Crystal; Symmetry; System; Method; Migration energy ΔEm [eV]
YScPdCu; F-43m, No. 216; Cu interstitial migration, path: the easiest; ML-r2SCAN on a learned potential's paths; 0.26
SbCNS3F6; P-1, No. 2; F diffusion via vacancies, ion charge: -1, path: the easiest; ML-HSE06 on a learned potential's paths; 0.52
BaLa2O4; Pnma; O migration by the vacancy mechanism, charge: -2, path: the easiest; ML-r2SCAN on a learned potential's paths; 0.42
CdAlSbS; R3m, No. 160; Cd diffusion via vacancies, ion charge: 2, path: the easiest; ML-r2SCAN+rVV10 on a learned potential's paths; 0.69
La2MgO4; Cmce, No. 64; Mg diffusion via vacancies, ion charge: 2, path: the easiest; ML-HSE06 on a learned potential's paths; 2.97
Sr3CaO4; I41/amd, No. 141; Sr diffusion via vacancies, ion charge: 2, path: the easiest; ML-r2SCAN+rVV10 on a learned potential's paths; 1.51
In2SeS2; I-4m2, No. 119; S interstitial migration, path: the easiest; ML-HSE06 on a learned potential's paths; 0.61
K2PdCl4; Pc; K migration by the vacancy mechanism, charge: 1, path: the easiest; ML-HSE06 on a learned potential's paths; 0.47
Sr2U3O9; I23, No. 197; O diffusion via vacancies, path: the easiest; ML-r2SCAN on a learned potential's paths; 0.64
Y6NiCr; P-31c; Y migration by the interstitial mechanism, path: the easiest; ML-r2SCAN on a learned potential's paths; 0.43
Sc2Si4O11; C2/c, No. 15; O interstitial migration, ion charge: 2, path: the easiest; ML-r2SCAN on a learned potential's paths; 0.98
V2Te; P-3m1, No. 164; vanadium diffusion via vacancies, path: the easiest; ML-r2SCAN+rVV10 on a learned potential's paths; 1.57